Machine-learning estimates, not calculations

C(110) (Fd-3m)/ScTaO4(110) (P2/c) junction by estimated r²SCAN+rVV10 => interfacial work of separation 1.1 J/m2
YH2(111) (Fm-3m)/YCo5(0001) (P6/mmm) junction by estimated r²SCAN+rVV10 => interfacial work of separation 2.7 J/m2